Q: What does an ML model of a dielectric-dependent hybrid+SOC give for La0.5Bi0.5ScO3/NaSbO3 on KTaO3(001) (remark: this method failed a lab check)?
A: The band offset VBM(first layer) − VBM(second layer) is 1.43 eV.

Task: estimate the ML model of a dielectric-dependent hybrid+SOC result for the La₀.₅Bi₀.₅AlO₃/LaScO₃ heterojunction grown on Ba₀.₅Pb₀.₅TiO₃(001) (remark: this method failed a lab check).
Answer: band offset VBM(first layer) − VBM(second layer) 0.19 eV

Q: What does an ML model of a dielectric-dependent hybrid+SOC give for PbZrO3/K0.5Na0.5NbO3 on SrTiO3(001) (remark: this method failed a lab check)?
A: The band offset VBM(first layer) − VBM(second layer) is 0.98 eV.

Q: What does an ML model of a dielectric-dependent hybrid+SOC give for the Ca₀.₅Pb₀.₅HfO₃/BiScO₃ heterojunction grown on PrScO₃(001) (remark: this method failed a lab check)?
A: The band offset VBM(first layer) − VBM(second layer) is 0.22 eV.

Q: What does an ML model of a dielectric-dependent hybrid+SOC give for the AgNbO₃/SrSn₀.₅Ti₀.₅O₃ heterojunction grown on SrTiO₃(001) (remark: this method failed a lab check)?
A: The band offset VBM(first layer) − VBM(second layer) is 1.27 eV.

Task: estimate the ML model of a dielectric-dependent hybrid+SOC result for BaSnO3/LaScO3 on LaLuO3(001) (remark: this method failed a lab check).
Answer: band offset VBM(first layer) − VBM(second layer) -0.42 eV

Q: What does an ML model of a dielectric-dependent hybrid+SOC give for the SrSnO₃/Sr₀.₅Pb₀.₅TiO₃ heterojunction grown on LaInO₃(001) (remark: this method failed a lab check)?
A: The band offset VBM(first layer) − VBM(second layer) is -1.44 eV.

Task: estimate the ML model of a dielectric-dependent hybrid+SOC result for the LaSc₀.₇₅Lu₀.₂₅O₃/CaHfO₃ heterojunction grown on K₀.₅Na₀.₅TaO₃(001) (remark: this method failed a lab check).
Answer: band offset VBM(first layer) − VBM(second layer) 0.76 eV

Q: What does an ML model of a dielectric-dependent hybrid+SOC give for the SrTiO₃/Sr₀.₅Pb₀.₅Hf₀.₅Ge₀.₅O₃ heterojunction grown on GdScO₃(001) (remark: this method failed a lab check)?
A: The band offset VBM(first layer) − VBM(second layer) is -0.45 eV.

Q: What does an ML model of a dielectric-dependent hybrid+SOC give for the β-(In₀.₁₂₅Ga₀.₈₇₅)₂O₃/β-AlIn₀.₂₅Ga₀.₇₅O₃ heterojunction grown on β-Al₀.₅Ga₁.₅O₃(010) (remark: this method failed a lab check)?
A: The band offset VBM(first layer) − VBM(second layer) is 0.06 eV.

Q: What does an ML model of a dielectric-dependent hybrid+SOC give for the β-Al₁.₂₅In₀.₂₅Ga₀.₅O₃/β-(Al₀.₃₇₅Ga₀.₆₂₅)₂O₃ heterojunction grown on β-Al₁.₅Ga₀.₅O₃(010) (remark: this method failed a lab check)?
A: The band offset VBM(first layer) − VBM(second layer) is -0.13 eV.

Task: estimate the ML model of a dielectric-dependent hybrid+SOC result for the β-(In₀.₁₂₅Ga₀.₈₇₅)₂O₃/β-Al₀.₂₅In₀.₂₅Ga₁.₅O₃ heterojunction grown on β-Al₀.₅Ga₁.₅O₃(001) (remark: this method failed a lab check).
Answer: band offset VBM(first layer) − VBM(second layer) 0.00 eV

Q: What does an ML model of a dielectric-dependent hybrid+SOC give for the AgNbO₃/NaTa₀.₂₅Sb₀.₇₅O₃ heterojunction grown on NaTa₀.₂₅Nb₀.₇₅O₃(001) (remark: this method failed a lab check)?
A: The band offset VBM(first layer) − VBM(second layer) is 1.67 eV.

Task: estimate the ML model of a dielectric-dependent hybrid+SOC result for the PbSnO₃/SrZr₀.₅Ge₀.₅O₃ heterojunction grown on BaSnO₃(001) (remark: this method failed a lab check).
Answer: band offset VBM(first layer) − VBM(second layer) 0.73 eV

Task: estimate the ML model of a dielectric-dependent hybrid+SOC result for the PbTiO₃/LaAl₀.₇₅Lu₀.₂₅O₃ heterojunction grown on Sr₀.₅Pb₀.₅SnO₃(001) (remark: this method failed a lab check).
Answer: band offset VBM(first layer) − VBM(second layer) 0.86 eV

Q: What does an ML model of a dielectric-dependent hybrid+SOC give for SrZrO3/YInO3 on PbZr0.25Hf0.75O3(001) (remark: this method failed a lab check)?
A: The band offset VBM(first layer) − VBM(second layer) is -0.63 eV.

Q: What does an ML model of a dielectric-dependent hybrid+SOC give for the β-(Al₀.₆₂₅Ga₀.₃₇₅)₂O₃/β-Al₀.₇₅In₀.₂₅GaO₃ heterojunction grown on β-Ga₂O₃(001) (remark: this method failed a lab check)?
A: The band offset VBM(first layer) − VBM(second layer) is -0.15 eV.

Q: What does an ML model of a dielectric-dependent hybrid+SOC give for the Ba₀.₅Sr₀.₅ZrO₃/AgNbO₃ heterojunction grown on BaTiO₃(001) (remark: this method failed a lab check)?
A: The band offset VBM(first layer) − VBM(second layer) is -1.19 eV.

Q: What does an ML model of a dielectric-dependent hybrid+SOC give for the SrZr₀.₇₅Ti₀.₂₅O₃/Ba₀.₅Pb₀.₅HfO₃ heterojunction grown on PbSnO₃(001) (remark: this method failed a lab check)?
A: The band offset VBM(first layer) − VBM(second layer) is -0.76 eV.

Q: What does an ML model of a dielectric-dependent hybrid+SOC give for the β-AlGaO₃/β-(In₀.₂₅Ga₀.₇₅)₂O₃ heterojunction grown on β-Co₂O₃(010) (remark: this method failed a lab check)?
A: The band offset VBM(first layer) − VBM(second layer) is -0.15 eV.

Task: estimate the ML model of a dielectric-dependent hybrid+SOC result for NaNbO3/PbTiO3 on PbTiO3(001) (remark: this method failed a lab check).
Answer: band offset VBM(first layer) − VBM(second layer) -1.12 eV

Task: estimate the ML model of a dielectric-dependent hybrid+SOC result for the NaTa₀.₂₅Sb₀.₇₅O₃/PbHf₀.₇₅Ti₀.₂₅O₃ heterojunction grown on SrHfO₃(001) (remark: this method failed a lab check).
Answer: band offset VBM(first layer) − VBM(second layer) -1.22 eV

Task: estimate the ML model of a dielectric-dependent hybrid+SOC result for the β-(In₀.₂₅Ga₀.₇₅)₂O₃/β-Al₀.₅In₀.₂₅Ga₁.₂₅O₃ heterojunction grown on β-Al₀.₂₅In₀.₂₅Ga₁.₅O₃(001) (remark: this method failed a lab check).
Answer: band offset VBM(first layer) − VBM(second layer) 0.01 eV

Task: estimate the ML model of a dielectric-dependent hybrid+SOC result for the YLuO₃/KNbO₃ heterojunction grown on GdScO₃(001) (remark: this method failed a lab check).
Answer: band offset VBM(first layer) − VBM(second layer) 0.33 eV

Q: What does an ML model of a dielectric-dependent hybrid+SOC give for the BaSn₀.₅Ge₀.₅O₃/LaAl₀.₅Sc₀.₅O₃ heterojunction grown on BiScO₃(001) (remark: this method failed a lab check)?
A: The band offset VBM(first layer) − VBM(second layer) is -0.20 eV.

Q: What does an ML model of a dielectric-dependent hybrid+SOC give for the La₀.₅Bi₀.₅ScO₃/KTa₀.₅Sb₀.₅O₃ heterojunction grown on BiAl₀.₅Y₀.₅O₃(001) (remark: this method failed a lab check)?
A: The band offset VBM(first layer) − VBM(second layer) is 1.59 eV.

Q: What does an ML model of a dielectric-dependent hybrid+SOC give for the LaAl₀.₅In₀.₅O₃/NaTaO₃ heterojunction grown on KTa₀.₅Sb₀.₅O₃(001) (remark: this method failed a lab check)?
A: The band offset VBM(first layer) − VBM(second layer) is 0.05 eV.

Task: estimate the ML model of a dielectric-dependent hybrid+SOC result for SrSnO3/BiGaO3 on SrTiO3(001) (remark: this method failed a lab check).
Answer: band offset VBM(first layer) − VBM(second layer) -1.66 eV

Q: What does an ML model of a dielectric-dependent hybrid+SOC give for the AgSbO₃/SrZrO₃ heterojunction grown on K₀.₅Na₀.₅Ta₀.₇₅Nb₀.₂₅O₃(001) (remark: this method failed a lab check)?
A: The band offset VBM(first layer) − VBM(second layer) is 0.97 eV.

Task: estimate the ML model of a dielectric-dependent hybrid+SOC result for the β-Al₀.₂₅In₀.₅Ga₁.₂₅O₃/β-(Al₀.₃₇₅Ga₀.₆₂₅)₂O₃ heterojunction grown on β-Al₀.₅Ga₁.₅O₃(001) (remark: this method failed a lab check).
Answer: band offset VBM(first layer) − VBM(second layer) 0.31 eV

Q: What does an ML model of a dielectric-dependent hybrid+SOC give for β-Al0.75Ga1.25O3/β-Al1.25In0.5Ga0.25O3 on β-Al0.25Ga1.75O3(010) (remark: this method failed a lab check)?
A: The band offset VBM(first layer) − VBM(second layer) is 0.15 eV.

Task: estimate the ML model of a dielectric-dependent hybrid+SOC result for the β-AlGaO₃/β-(Al₀.₇₅Ga₀.₂₅)₂O₃ heterojunction grown on β-Ga₂O₃(001) (remark: this method failed a lab check).
Answer: band offset VBM(first layer) − VBM(second layer) 0.17 eV